{"formula": "SrNd3Te4", "sg": "P63mc", "case": "(10-13) surface", "xc": "an ML model of the study of adsorption in HSE06 (starting from r2SCAN's structures)", "CO adsorption energy (HSE06) [eV]": -1.26}
{"formula": "two-layer BaB2Se6", "xc": "ML-r2SCAN+rVV10", "remark": "this method failed a lab check", "separation work [J/m²]": 0.351}
{"formula": "bismuth aluminum chloride BiAlCl6", "sg": "No. 146", "case": "(11-20) surface plane, from the bulk band edges", "xc": "ML-r2SCAN+rVV10", "ionization energy [eV]": 8.06}
{"formula": "ML MoTe2 supported on TaC(100)", "xc": "ML-r2SCAN+rVV10", "work of adhesion W_adh for rigid separation [J/m²]": 0.81}